Output of a DFT surrogate for possibly hypothetical materials.

* NbB2/ZnS(001): ML-r2SCAN meta-GGA specific interfacial energy 0.84 J m-2
* amorphous Sb26As13Se61: ML-r2SCAN+D3 (remark: a learned potential made the glass) E_form -0.12 eV/atom
* Hg2Zn3O5 (P21), (100) surface: ML-r2SCAN+U ionization potential (IP) 5.98 eV
* Ca3MgO4 (Cmmm), magnesium-site nickel: ML-DD-RSH-CAM (remark: further charges may be stable) E(1+/0) - E_VBM 1.74 eV
* As2H23C4N9O12 (C2/c): ML-GW (G0W0@r2SCAN) predicted bandgap energy 7.91 eV
* Lu4Rh4GaAl7O24 (I41/a): ML-HSE06 hybrid DFT static εr 13.5
* In0.5Ga0.5As0.5Sb0.5/AlGaAs (Al fraction 0.75) heterostructure on a (001) GaSb substrate: ML-HSE06 with spin–orbit coupling (remark: this method failed a lab check) CBO (second layer relative to the first layer) 0.40 eV
* β-(Al0.75Ga0.25)2O3/β-Al0.5In0.25Ga1.25O3 heterostructure on a (010) β-Ga2O3 substrate: an ML model of a dielectric-dependent hybrid with spin–orbit coupling (remark: this method failed a lab check) VBO (first layer relative to the second layer) -0.22 eV